Estimates, from a fitted model

# ML-estimated lattice thermal conductivity [W/(m K)]; ML-estimated shear modulus [GPa]; ML-estimated thermal conductivity [W m⁻¹ K⁻¹]; ML-estimated volume per atom [Å³]; ML-estimated bulk modulus [GPa]
strontium mercury antimonide (SrHg₂Sb₂) is 0.77, 15.2, 1.04, 29, 42.1
tetragonal magnesium copper sulfide (MgCuS₂) (space group I-42d) is 5.3, 20.2, 3.89, 19.7, 70
Yb₀.₉₀₂₄Sm₀.₀₃₇₆Sb₁₂.₀₇Fe₄ is 1.20, 53, 1.49, 22, 89
ZrCo0.85Ir0.15Sb is 9.9, 80, 11.5, 18.8, 139
Eu₀.₉₆Fe₄Ge₀.₀₂Sb₁₁.₉₂ is 1.64, 53, 1.76, 23, 88
cubic Sb₆CoFe (space group Im-3) is 3.77, 56, 3.41, 23, 88
monoclinic chromium manganese telluride (Cr₂MnTe₄) (space group C2/m) is 1.57, 24.7, 1.55, 25, 40.6
intermetallic VBi₂Os is 3.61, 30.9, 5.8, 22, 83
intermetallic CuGa₀.₆Al₀.₄Ni₂ is 8.1, 74, 60, 11.7, 169
barium chromium selenide (Ba₀.₉₉₅Cr₀.₀₀₅Se) is 5.6, 22.7, 4.62, 36, 42.2
LaGePd is 1.93, 30.6, 5.3, 22, 102
KPS₃ is 1.14, 7.2, 1.51, 26, 13.5
Fe2GaPb is 2.71, 43.6, 7.5, 16.7, 83
Ag2ZnSnTe4 is 1.06, 15.7, 1.17, 31, 39.4
monoclinic intermetallic CuCo₂ (space group P2₁/c) is 11.6, 66, 96, 11.3, 164
SrMn2Au2 is 2.80, 28.1, 11.5, 22, 67